| Crystal | Symmetry | Case | Functional | Remark | Result |
|---|---|---|---|---|---|
| trigonal CaMgAs2P2(101) slab | P-3m1 | - | ML-r2SCAN | - | surface energy γ 0.55 J m⁻² |
| orthorhombic NdNi2In | Pmma | - | ML-PBEsol | - | ρ(300 K) 27.9 μΩ·cm |
| PdSi(011) [Pnma]/IrSi(011) [Pnma] interface | - | - | ML-r2SCAN+rVV10 | this method failed a lab check | separation work 2.76 J m⁻² |
| AgSbO3–NaNbO3 heterointerface (substrate: LaAl0.75Sc0.25O3(001)) | - | - | an ML model of a dielectric-dependent hybrid + spin-orbit coupling | this method failed a lab check | barrier height for electrons going from AgSbO3 to NaNbO3 1.62 eV |
| amorphous In0.14Ge0.21Te0.23Se0.42 | - | - | ML-r2SCAN+rVV10 | a learned potential made the glass | E-modulus 23.5 GPa |
| rhombohedral MgSn2(BO3)2(CO3)2 | R-3 | B-on-C antisite, at the defect's most favorable μ limit | ML-r2SCAN with HSE06 band edges | further charges may be stable | defect formation enthalpy with the Fermi energy at midgap 1.24 eV |
| BaSrHf2O6 | I-42m | Ba migration by the vacancy mechanism, charge: 1, path: the easiest | ML-r2SCAN on a learned potential's paths | - | migration barrier Em 3.89 eV |
| cubic La3Cu3Bi4 | I-43d | Mg at the La position, at the defect's most favorable μ limit | ML-r2SCAN+rVV10 with HSE06 band edges | further charges may be stable | defect formation enthalpy with the Fermi energy at midgap 1.04 eV |
| Co2MnSi(111) [Fm-3m]/ZrO2(111) [Fm-3m], lattice match 2 | - | - | ML-r2SCAN+rVV10 with HSE06 band edges | this method failed a lab check | n-type Schottky barrier 1.21 eV |
| rhombohedral CaSi(BO3)2 | R-3 | Ge at the B position, at the defect's most favorable μ limit | ML-r2SCAN with HSE06 band edges | further charges may be stable | defect formation enthalpy with the Fermi energy at midgap 2.09 eV |
| hexagonal Hf11ScSb7N5 | P-6m2 | - | ML-PBEsol | - | ρ(300 K) 43.9 μΩ·cm |
| BeGa4Te3 | P2/c | (010) surface | ML-r2SCAN | - | work function 4.42 eV |